Estimates for ideal, clean interfaces

Fd-3m LiGa(110) on P21/c Co2Al9(001)
functional: ML-predicted r²SCAN+rVV10
ideal work of separation (W_sep): 2.01 J/m2

yttrium(0001) on top of Ti-terminated 312 MAX-structured titanium aluminum carbide 312 (0001)
functional: ML-predicted r²SCAN+rVV10
remark: this method has passed no lab check, and failed one on pairs that react
separation work: 3.04 J/m2

P42/mnm CoF2(101) on P63/mmc LiO(0001)
functional: ML-predicted r²SCAN+rVV10
ideal work of separation (W_sep): 0.78 J/m2

molybdenum disilicide (001)/dititanium nitride (110) junction
functional: ML-predicted r²SCAN+rVV10
ideal work of separation (W_sep): 4.33 J/m2

Ti8C5(0001)/platinum ditelluride (0001) junction
functional: ML-predicted r²SCAN+rVV10
ideal work of separation (W_sep): 2.63 J/m2

R-3m Ba3As2O8(0001) on R-3c Ga2O3(0001)
functional: ML-predicted r²SCAN+rVV10
ideal work of separation (W_sep): 1.3 J/m2

Pd4Se(001)/yttrium diboride (10-11) junction
functional: ML-predicted r²SCAN+rVV10
ideal work of separation (W_sep): 3.96 J/m2

P6/mmm CoSn(10-10) on Pnma Ni2Si(101)
functional: ML-predicted r²SCAN+rVV10
ideal work of separation (W_sep): 3.1 J/m2

Pm-3m LaCd(111) on P42/mnm GeO2(100)
functional: ML-predicted r²SCAN+rVV10
remark: this method failed a lab check: work of separation
ideal work of separation (W_sep): 2.24 J/m2

LaPt2(111)/titanium dioxide (101) [P42/mnm] junction
functional: ML-predicted r²SCAN+rVV10
remark: this method failed a lab check: work of separation
ideal work of separation (W_sep): 3.07 J/m2

R-3c Cr2O3(01-12) on R-3m Sr3V2O8(0001)
functional: ML-predicted r²SCAN+rVV10
ideal work of separation (W_sep): 1.19 J/m2

Fm-3m PtSn2(110) on C2/c GdNbO4(110)
functional: ML-predicted r²SCAN+rVV10
remark: this method failed a lab check: work of separation
ideal work of separation (W_sep): 0.55 J/m2

Pm-3m TbZn(100) on Cmc21 K2Se3(010)
functional: ML-predicted r²SCAN+rVV10
remark: this method failed a lab check: work of separation
ideal work of separation (W_sep): 2.93 J/m2

tantalum nitride (10-10) [P-6m2]/ruthenium ditelluride (100) junction
functional: ML-predicted r²SCAN+rVV10
remark: this method failed a lab check: work of separation
ideal work of separation (W_sep): 0.64 J/m2

thallium chloride (110)/Bi2In4S9(001) junction
functional: ML-predicted r²SCAN+rVV10
ideal work of separation (W_sep): 0.59 J/m2

LaRh(001)/CaMg2As2(0001) junction
functional: ML-predicted r²SCAN+rVV10
remark: this method failed a lab check: work of separation
ideal work of separation (W_sep): 1.48 J/m2

lead(100)/aluminum titanate (011) junction
functional: ML-predicted r²SCAN+rVV10
remark: this method failed a lab check: work of separation
ideal work of separation (W_sep): 0.32 J/m2

LaNi2(110)/gadolinium orthogallate (100) junction
functional: ML-predicted r²SCAN+rVV10
remark: this method failed a lab check: work of separation
ideal work of separation (W_sep): 2.21 J/m2

discandium carbide (0001)/yttrium monosilicide (010) junction
functional: ML-predicted r²SCAN+rVV10
ideal work of separation (W_sep): 1.62 J/m2

ZrNi3(0001)/SrPd5(0001) junction
functional: ML-predicted r²SCAN+rVV10
ideal work of separation (W_sep): 4.24 J/m2

palladium thiophosphate (0001)/rubidium bromide (100) junction
functional: ML-predicted r²SCAN+rVV10
ideal work of separation (W_sep): 0.12 J/m2

Na2PtO2(011)/silver aluminum telluride (101) junction
functional: ML-predicted r²SCAN+rVV10
ideal work of separation (W_sep): 0.35 J/m2

Fm-3m Al(100) on R-3m NaN3(11-20)
functional: ML-predicted r²SCAN+rVV10
remark: this method failed a lab check: work of separation
ideal work of separation (W_sep): 0.37 J/m2

antimony(0001)/potassium chloride (100) junction
functional: ML-predicted r²SCAN+rVV10
remark: this method failed a lab check: work of separation
ideal work of separation (W_sep): 0.19 J/m2